Within ML-r2SCAN meta-GGA, Mg3 N4 Re1 in Pmn21 is found to have a Drude plasma frequency of 0.62 eV.

Bi1 Cu6 P4 Sc6 Te3 in C2/m was studied in ML-r2SCAN meta-GGA, where its Drude plasma frequency equals 2.31 eV.

Within ML-r2SCAN meta-GGA, Au1 Ir2 Mg12 Pt2 Sn4 in I-42m is found to have a Drude plasma frequency of 3.46 eV.

Within ML-r2SCAN meta-GGA, LaNi2Sc in R-3m is found to have a Drude plasma frequency of 3.80 eV.

C1 Ni2 Y2 Zn2 in C2/m was studied in ML-r2SCAN meta-GGA, where its Drude plasma frequency equals 3.68 eV.

Within ML-r²SCAN, from the Fermi surface, BIn in P4/mmm is found to have a directionally averaged Drude plasma energy of 8.61 eV.

Within ML-r2SCAN meta-GGA, Ge17 Ir2 Mo1 Y21 in P42/mnm is found to have a Drude plasma frequency of 1.43 eV.

Within ML-r2SCAN meta-GGA, Ca5 Mg2 Sr1 in Immm is found to have a Drude plasma frequency of 3.30 eV.

Within ML-r2SCAN meta-GGA, Al5 Ir6 Mg1 in Immm is found to have a Drude plasma frequency of 5.11 eV.

Within ML-r2SCAN meta-GGA, Fe3GaSi2 in P4/mmm is found to have a Drude plasma frequency of 4.67 eV.

In3 Li1 O6 Ta2 in P63/mcm was studied in ML-r²SCAN+rVV10, where its Drude plasma frequency equals 4.66 eV.

Within ML-r2SCAN meta-GGA, Ir5 Ta1 Zr6 in Cmmm is found to have a Drude plasma frequency of 4.31 eV.

Ag1 Ca2 Pt1 in Amm2 was studied in ML-r2SCAN meta-GGA, where its Drude plasma frequency equals 4.35 eV.

Within ML-r2SCAN meta-GGA, Cu3Zn2Ga in P3m1 is found to have a Drude plasma frequency of 7.74 eV.

Within ML-r2SCAN meta-GGA, BaCaY2 in P4mm is found to have a Drude plasma frequency of 1.62 eV.

Ni3 Si2 in Pmmn was studied in ML-r2SCAN meta-GGA, where its Drude plasma frequency equals 4.08 eV.

Within ML-r2SCAN meta-GGA, Ca2 Ge1 Ir3 in R-3m is found to have a Drude plasma frequency of 3.92 eV.

Hg3 Pd5 in Cmmm was studied in ML-r2SCAN meta-GGA, where its Drude plasma frequency equals 4.90 eV.

Al2 Ga2 Pt8 Sc1 Y3 in P-31c was studied in ML-r2SCAN meta-GGA, where its Drude plasma frequency equals 3.72 eV.

Within ML-r2SCAN meta-GGA, Ga1 Mg1 Sc1 Sn1 in Pmmm is found to have a Drude plasma frequency of 6.02 eV.

Co2 Ni6 Rh3 Y3 in P4/mmm was studied in ML-r2SCAN meta-GGA, where its Drude plasma frequency equals 3.20 eV.

Ni1 S2 in Fd-3m was studied in ML-r²SCAN+rVV10, from the Fermi surface, where its directionally averaged Drude plasma energy equals 1.50 eV.

Within ML-r²SCAN+rVV10, NiSn2Te3 in P21 is found to have a Drude plasma frequency of 1.71 eV.

Cu1 Fe3 Rh12 in Pmmn was studied in ML-r2SCAN meta-GGA, where its Drude plasma frequency equals 3.45 eV.